Estimates, from a fitted model

For each compound: ML-estimated fundamental band gap [eV]; ML-estimated highest phonon frequency ω_max [THz]; ML-estimated Young's modulus [GPa]; ML-estimated enthalpy of formation ΔH_f [eV/at.]
MnSe0.97Te0.03: 2.98 6.56 41.6 -0.82
BaCFKO3: 6.29 42.8 51 -2.63
Br7OPTi: 2.32 25.3 13.2 -1.08
Na0.02Li0.98SrTa2HO7 (Ama2, No. 40): 3.96 43.4 162 -2.84
Er3Al5O11.8H0.2: 6.59 28.3 274 -3.65
Mg0.91Ni0.09O: 5.12 16.5 297 -2.91
Cl14CuLi2Rb4Y2: 3.33 10.4 25.8 -2.20
CuRhS4Sn: 0.94 11.3 94 -0.56